ML estimates for possibly hypothetical materials:

BaIn6Sb5Se10 [I-43m] was studied in ML-r2SCAN+rVV10, where its predicted band-gap energy equals 0.50 eV.
Ba vacancy in Ba4Sb2O [I4/mmm] (in the growth that favours it most) was studied in ML-r2SCAN+rVV10 with HSE06 band edges (remark: further charges may be stable), where its formation energy (EF = Eg/2) equals 0.85 eV.
glassy (Ta2O5)0.61(B2O3)0.26(Ga2O3)0.13 was studied in ML-r2SCAN with HSE06's shift (remark: a learned potential made the glass; this method failed a lab check), where its predicted Tauc bandgap Eg equals 4.84 eV.
Ga4PtScTi6Zn4 [#5] was studied in ML-DFT-r2SCAN, where its enthalpy of formation equals -0.50 eV per atom.
GeMoSe5 [#160] was studied in ML-r2SCAN+rVV10 (remark: without LO-TO splitting), where its ω_max(Γ) equals 339 cm^-1.
Within ML-DFT-r2SCAN, the (111) surface of LiGa2Al [P4/mmm] is found to have a work function Φ of 3.94 eV.
The O self-interstitial (O_i) in tristrontium aluminate [#146] (under the most favorable growth conditions for the defect) was studied in ML-r2SCAN with HSE06 band edges (remark: further charges may be stable), where its formation energy (EF = Eg/2) equals 0.83 eV.
Within ML-DFT-r2SCAN, Sc3MgAu8 [P3m1] is found to have a plasma frequency of 3.54 eV.
Within ML-DFT-r2SCAN, AgMnO6Te [#163] is found to have a compression modulus of 107 GPa.
Within ML-r2SCAN+rVV10 with HSE06 band edges, an As-on-S antisite defect (As_S) in As4CdIn4S [#160] (remark: further charges may be stable) is found to have a transition level ε(0/1−) measured from the VBM of 0.01 eV.
Within ML-r2SCAN+U, FeV6Ta3O24 [R3] is found to have an enthalpy of formation of -2.57 eV per atom.
glassy (Al2O3)0.57(La2O3)0.43 was studied in ML-DFT-r2SCAN (remark: a learned potential made the glass), where its εs equals 15.8.
Hf3Rh/a-ZrO2 was studied in ML-DFT-r2SCAN (remark: a learned potential made the glass), where its work of separation with slabs frozen at the interface geometry equals 4.22 J/m2.
A neutral vacant F site (Va_F) in F12Fe2K3Ti [#148] (at the F-rich extreme) was studied in ML-r2SCAN+U, where its formation enthalpy equals 4.71 eV.
Ca2LaNbO6 [P21] (temperature: 300) was studied in ML-DFT-r2SCAN, where its lattice contribution to the thermal conductivity at 300 K (directional average, single isotope per element, r2SCAN + BTE) equals 1.70 W/m·K.
Within ML-DFT-HSE06, the (001) facet of Ca14O44Si8Zr7 [#31] (from the bulk band edges) is found to have an E_vac − E_VBM of 6.52 eV.
The (001) facet of N5TaZr4 [#71] was studied in an ML model of the study of adsorption in HSE06 (starting from r2SCAN's structures), where its energy of chlorine adsorption with the Heyd–Scuseria–Ernzerhof (HSE06) functional equals -2.32 eV.
Ir2Pt3Sn5 [#225] was studied in ML-DFT-r2SCAN, where its predicted band-gap energy equals 0.00 eV.
Within ML-DFT-r2SCAN, Sb/Ti site exchange in CoSb3Ti5 [#193] (charge: 0) is found to have an antisite pair formation energy (nearby sites) of 2.81 eV.
H in an interstitial position (H_i) in zinc(II) oxide [#186] (under the most favorable growth conditions for the defect) was studied in ML-r2SCAN with HSE06 band edges (remark: further charges may be stable), where its formation energy (EF = Eg/2) equals 0.62 eV.
The (001) facet of AlCa2Cu2 [#71] was studied in ML-DFT-r2SCAN, where its H adsorption energy (r2SCAN) equals -0.47 eV.
Within ML-r2SCAN with HSE06 band edges, the WGe2/Si(110) metal-semiconductor junction, with interfacial Pd (remark: this method failed a lab check) is found to have an n-type barrier height of 0.64 eV.
Within ML-r2SCAN+rVV10, glassy (Nb2O5)0.478(Ta2O5)0.261(GeO2)0.261 (remark: a learned potential made the glass) is found to have a density of 5.07 g cm⁻³.
Within ML-r2SCAN with HSE06 band edges, the YPd3/GaSb(110) metal-semiconductor junction (remark: this method failed a lab check) is found to have an n-type barrier height of 0.38 eV.